Values estimated by a neural network for possibly hypothetical materials (not first-principles results).

amorphous P50Au33Al17 was studied in ML-r²SCAN (remark: a learned potential made the glass), where its density equals 8.07 g/cm³.
amorphous GaO<sub>1.054</sub>N<sub>0.297</sub> was studied in ML-r2SCAN+rVV10 (remark: a learned potential made the glass), where its density equals 5.28 g/cm³.
Within ML-r²SCAN, amorphous Ni<sub>59</sub>Mg<sub>17</sub>B<sub>24</sub> (remark: a learned potential made the glass) is found to have a density of 6.54 g/cm³.
Within ML-r2SCAN+rVV10, amorphous (SnO<sub>2</sub>)<sub>0.682</sub>(Ga<sub>2</sub>O<sub>3</sub>)<sub>0.176</sub>(GeO<sub>2</sub>)<sub>0.141</sub> (remark: a learned potential made the glass) is found to have a density of 6.04 g/cm³.
Within ML-r2SCAN+rVV10, amorphous In<sub>6</sub>Ge<sub>18</sub>Te<sub>76</sub> (remark: a learned potential made the glass) is found to have a density of 5.53 g/cm³.
Within ML-r2SCAN+rVV10, amorphous (HfO<sub>2</sub>)<sub>0.48</sub>(ZnO)<sub>0.408</sub>(ZrO<sub>2</sub>)<sub>0.092</sub>(In<sub>2</sub>O<sub>3</sub>)<sub>0.02</sub> (remark: a learned potential made the glass) is found to have a density of 7.78 g/cm³.
Within ML-r2SCAN+rVV10, amorphous In<sub>4</sub>Ge<sub>11</sub>Te<sub>11</sub>Se<sub>74</sub> (remark: a learned potential made the glass) is found to have a density of 4.55 g/cm³.
Within ML-r2SCAN+rVV10, amorphous Si92Ni8 oxynitride with 10% N (remark: a learned potential made the glass) is found to have a density of 2.44 g/cm³.